Calculated results with some random noise added

| formula | case | method | remark | Eb (> 0 is attractive) for Al_Hf^{•} + Sn_Hf^{×} -> (Al_Hf-Sn_Hf)^{•} [eV] |
|---|---|---|---|---|
| m-hafnium dioxide | complex of substitutional Sn on the Hf site and substitutional Al on the Hf site (Sn_Hf–Al_Hf) | approximate HSE06 | the host may rearrange around Al_Hf–Sn_Hf(+1); the host may rearrange around Al_Hf(+1) | 0.24 |